Output of a DFT surrogate for materials that may not exist

ML-DFT (r2SCAN) run on YZr₂Al₄ in I4/mmm finished: average speed of sound = 4.17 km s⁻¹
ML-r²SCAN+U run on CaMo₂O₄ in Pmmn, T/K = 300 finished: median lifetime of heat-carrying phonons = 12.4 ps
ML-DFT (r2SCAN) run on Na₂U₃S₆ in C2/m finished: modulus of elasticity = 58 GPa
ML-r²SCAN and r²SCAN+rVV10 run on Mg2HgZn2Se5 in I-4m2 finished: ε_ion = 4.21
ML-DFT (r2SCAN) run on BaGe(SO₄)₃ in R3c, T/K = 300 finished: volumetric heat capacity at constant volume = 1.89 MJ/(m³ K)
ML-DFT (r2SCAN) run on Ca₃SrSi₈O₈N₈ in P1 finished: optical polarizability = 33.8 Å³ per formula unit
ML-r²SCAN+rVV10 run on NaAg₃HfTe₄ in R-3m finished: vibrational energy at 0 K = 18.5 meV/atom
ML-r²SCAN+rVV10 run on C₆H₁₆I₂N₂Pd in C2/c finished: E(VB) − E(VB−1) = 0.007 eV
ML-r²SCAN+rVV10 run on N₅Te₇I in Cm finished: predicted volume deformation potential of the band gap a_V = 0.73 eV
ML-DFT (r2SCAN) run on TiNi4Zn3 in R-3m finished: reflectance at a wavelength of 650 nm = 54.8 %
ML-DFT (r2SCAN) run on BaZn2F6 in P-31m finished: electron effective mass m_e* along the c direction = 0.56 m₀
ML-r²SCAN+U run on ZnSc₂VO₆ in C2/c finished: normalized volume derivative of the magnetic moment, (V/M)(dM/dV) = 0.28
ML-r²SCAN+rVV10 run on Pu2AlTlCu2Se6 in P-1 finished: vibrational contribution to the free energy at 200 K = -12.3 meV/atom
ML-DFT (r2SCAN) run on OZn₃Ag₈ in R-3 finished: plasmonic figure of merit −ε′/ε″ at 633 nm = 1.69
ML-r²SCAN shifted to the HSE06 gap run on ordered CaGeAs₁.₅P₀.₅ in C2 finished: direct-transition absorption coefficient α(589 nm) = 1.7 per μm
ML-DFT (r2SCAN) run on Rh6LuC4 in Cmcm finished: Debye temperature = 405 K
ML-DFT (r2SCAN) run on ZrTiCN in R3m finished: sound velocity v_T (shear mode) = 5.50 km s⁻¹
ML-r²SCAN+rVV10 shifted to the HSE06 gap run on K₄Rb₂Sr₆S₉ in P2₁2₁2₁ finished: refractive index n (λ → ∞) = 1.94
ML-DFT (r2SCAN) run on DyCu₂Ga in P6₃/mmc finished: interband imaginary permittivity ε″ at 1.25 eV = 16.8
ML-DFT (r2SCAN) run on Cu₃Pd₄PtAu₃ in Fmmm finished: σ_abs/V for a small spherical nanoparticle in water at λ = 700–1350 nm = 4.46 μm²/μm³
ML-hybrid DFT (HSE06) run on CuI2 in Pbcn finished: ferromagnetic stabilization energy relative to the lowest competing magnetic order = -7 meV per magnetic atom
ML-DFT (r2SCAN) run on Ba₁₀Nb₇IrN₇O₂₀ in P4/mmm finished: vibrational contribution to the free energy at 298 K = 20 meV/atom
ML-r²SCAN+U run on Sr₇Fe₁₆MnO₂₄ in P1 finished: maximum on-site magnetic moment = 3.87 μB
ML-r²SCAN+rVV10 run on Ba₂In₂O₅(100) on top of rhombohedral GeTe(11-20) finished: dipole potential step across the interface = -0.30 eV
ML-DFT (r2SCAN) run on Ga₄Co₉AgPt₂Au₂ in P4/mmm finished: r.m.s. Fermi speed = 4.41 ×10⁵ m/s
ML-DFT (r2SCAN) run on ordered Ti₃Mn₈Si₃.₅Ge₁.₅Pd in P-62m finished: reflectance at a wavelength of 650 nm = 54.8 %
ML-hybrid DFT (HSE06) run on Cr₁₁Hg₄O₂₄ in R3 finished: maximum on-site magnetic moment = 2.27 μB
ML-DFT (r2SCAN) run on Ta₆CrIn₂Ni₂Se₁₄ in P6₃/mmc finished: formation energy E_f calculated with spin–orbit coupling (SOC) = -0.79 eV per atom
ML-DFT (r2SCAN) run on Si₃Ga in Pm-3n finished: calculated density = 3.19 g cm⁻³
ML-DFT (r2SCAN) run on VAlGe in P3212 finished: maximum local spin magnetic moment μ_spin within a sphere = 1.01 μB
ML-r²SCAN+rVV10 run on In₄Ga₂AgTe₂As₅ in P2/m finished: predicted volume deformation potential of the band gap a_V = -3.60 eV
ML-r²SCAN+rVV10 run on Zn3Re2O10 in R-3m finished: ferromagnetic stabilization energy relative to the lowest competing magnetic order = -4 meV per magnetic atom